Machine-learning estimates, not calculations

estimated HSE06 predicts that Fe on Zr's site next to Re on Zr's site in monoclinic ZrO2 has a binding energy (positive if they attract) (Fe_Zr(-1) + Re_Zr(+1) → Fe_Zr–Re_Zr(0)) of 0.41 eV.
estimated HSE06 predicts that a complex of K at a site normally held by Hf and a single Ti atom replacing Hf at nearest-neighbour separation in hafnon (HfSiO4) (remark: shallow levels aren't counted) has a -2/-3 ionization level above the VBM of 1.94 eV.
estimated HSE06 predicts that a nearest-neighbor pair of substitutional tin on the aluminum sublattice and a Li_Al substitution in α-Al2O3 has a fixed-charge binding energy for Li_Al(0) + Sn_Al(+1) → Li_Al–Sn_Al(+1) of 0.45 eV.
estimated HSE06 predicts that Ga on O's site next to La on Y's site in cubic Y2O3 (remark: shallow levels aren't counted) has a transition level above valence band (+3/+1) of 2.66 eV.
surrogate HSE06 gives a complex of P replacing a C atom and Pd substituting for Si in 4H-SiC (remark: shallow levels aren't counted) a +1/0 charge-state transition energy above the VBM of 0.69 eV.
estimated HSE06 predicts that the N_O-F_i complex in anatase TiO2 has a complex binding energy, N_O(+5) + F_i(-1) → N_O–F_i(+4) of 0.88 eV.
ML-predicted HSE06 predicts that As on O's site next to Lu on Hf's site in m-HfO2 has a binding energy (attraction positive) for As_O(+1) + Lu_Hf(-1) → As_O–Lu_Hf(0) of 0.48 eV.
estimated HSE06 gives substitutional Se on the N site and Ga on the B sublattice side by side in h-BN a binding energy for E_F pinned at the conduction band's bottom of 2.45 eV.